We used a machine-learned model to estimate what the named method would give for every value below; these are not calculations or measurements. Some random noise has been added.

The estimated HSE06 data give the trapping energy (energy released when the neutral cluster binds one more neutral interstitial) for Cl at an interstitial site trapped by a single Te2V defect in germanium as 2.4 eV.
Our estimated HSE06 estimate of the association energy (energy released on pairing, with all species neutral) for the Si vacancy in HfSiO4 after capturing the F interstitial is 2.6 eV.
With exchange and correlation described by estimated r2SCAN+rVV10, the relaxed separation work for the Cr(110)/CaF2(111) (fluorite structure) junction incorporating an amount of B equivalent to 0.56 ML (remark: this method failed a lab check: a work of adhesion's change between two substrates) is about 0.6 J/m2.
In estimated r2SCAN, the relaxed adhesion energy (work per area to split the interface, minimized over which surface keeps the impurity) associated with Pt(001) on rutile-type IrO2(110) with 3.0 atoms/nm² of Cl where the two meet (remark: not checked against measurements) is 0.9 J/m².
This section concerns the Pd(111)/ZrO2(101) (tetragonal zirconia structure) interface after the addition of C at a coverage of 0.86 ML (remark: not checked against measurements), whose relaxed separation energy per unit area in estimated r2SCAN is 0.1 J/m2.
If estimated r2SCAN+rVV10 is used for a layer of Sn(100) on a substrate of Ni2Si(210) (Co2Si structure) with 1.14 ML of H sandwiched between them (remark: this method has passed no lab check, and failed one on pairs that react), the resulting relaxed film-substrate work of separation is 0.7 J/m².
Turning to a single Ge atom replacing Si at the Si(110) face beneath a layer of Ni3B (remark: an idealized interface), the estimated r2SCAN dopant segregation energy amounts to about -0.32 eV.
Entry for Bi on the O sublattice next to C at a site normally held by Cu in cuprite Cu2O: estimated HSE06 association energy (energy released on pairing, with all species neutral) = 0.23 eV.
For the complex formed when an interstitial F atom joins a single Te2V defect in Si (Fd-3m) (remark: all defects neutral), the stepwise interstitial binding energy expected from estimated HSE06 is 2.97 eV.
When one Ca atom in place of a host Hf atom with the Zr interstitial as its nearest neighbour in Hf0.5Zr0.5O2 in hafnia's polar orthorhombic form, with Hf and Zr in alternate (001) planes is treated with estimated HSE06, the neutral complex binding energy is 6.5 eV.
Result for a vacant site bordered by four P in substitutional positions in Ge (Fd-3m) after capturing F at an interstitial site, estimated HSE06 level, neutral-interstitial binding energy: 1.4 eV.
For the YRh2/Si(001) interface with an interstitial Na atom (remark: an idealized interface), we find the estimated r2SCAN dopant segregation energy (positive if the dopant prefers the semiconductor interior to every interface site) to be -1.5 eV.
Q: What is the estimated HSE06 attachment energy (one extra neutral interstitial joining a neutral cluster, positive if bound) for an interstitial W atom added to the dopant-decorated vacancy Zn3V in germanium? A: 2.72 eV.
When YF3(001) (β-YF3 structure) coated with Ag(111), with C at an areal density of 8.0 nm^-2 at the boundary (remark: not checked against measurements) is treated with estimated r2SCAN, the relaxed work of separation is 0.1 J/m².
For the Cu(111)/N-ended tungsten carbide-type TaN(0001) junction incorporating 7.7 atoms/nm² of H (remark: not checked against measurements), we find the estimated r2SCAN separation energy per unit area (after relaxation, impurity kept on the side that minimizes the energy) to be 0.53 J/m2.
In this work, the interface segregation energy (lowest-energy interface site minus semiconductor bulk site) for an extra Na atom between lattice sites at an interface site in the V3Pt (relaxed from COD 1538794)/Ge(111) stack (remark: an idealized interface) at the estimated r2SCAN level is -0.6 eV.
For a single Ru interstitial at the junction of ScRu and Si(111) (remark: an idealized interface), the segregation energy (best interface site versus semiconductor bulk, negative values favour pile-up) at the estimated r2SCAN level of theory is -2.58 eV.
Note that the estimated r2SCAN+rVV10 relaxed film-substrate work of separation for ZrO2-ended cubic perovskite-type BaZrO3(001) covered first with B at a dose of 6.8e14 cm^-2 and then with Cu(001) (remark: this method failed a lab check: a work of adhesion's change between two substrates) is 1.91 J/m².
